According to ML-r2SCAN meta-GGA, CeCdZr3N6 (space group No. 36) has a predicted energy band gap of 1.0 eV.
At the ML-r2SCAN meta-GGA level, scheelite-type NaNdMo2O8 (remark: 4f levels left out) shows a predicted energy band gap of 3.8 eV.
According to ML-r²SCAN+rVV10 with HSE06 band edges, Fm-3m NiSi2(110) on I-42d MgGeAs2(110) (remark: this method failed a lab check) has an electron injection barrier of 0.6 eV.
At the ML-r2SCAN meta-GGA level, Sr6Ge2O (space group No. 14) (remark: without LO-TO splitting) shows a highest optical phonon frequency at Γ of 295 1/cm.
According to ML-DFT (PBEsol), Ti2Mn3Ge (space group No. 40) has a ρ(300 K) of 133 μΩ·cm.
At the ML-HSE06 hybrid DFT level, Tl3NbS4 (space group Pnma) shows a predicted energy band gap of 2.8 eV.
According to ML-r2SCAN meta-GGA, In6CrO12 (space group No. 148) has an electronic part of the relative permittivity at the r²SCAN level of 6.7.
According to ML-r²SCAN+D4, La5Ge2Bi (space group No. 140) has a bulk modulus K of 49 GPa.
According to ML-r2SCAN meta-GGA, a dilute Au impurity in Sb (elemental antimony) (space group No. 139) has an impurity solution energy relative to its pure element of 0.2 eV.
According to ML-r²SCAN+rVV10, the Mg2GeSe4(101) surface (space group No. 121) has a surface energy per unit area of 0.5 J m-2.
According to ML-r2SCAN meta-GGA, CoIn (space group No. 221) has a ρ(300 K) of 10 μΩ·cm.
At the ML-HSE06 hybrid DFT level, RbNaV2Br6 (space group No. 19) shows a predicted energy band gap of 4.0 eV.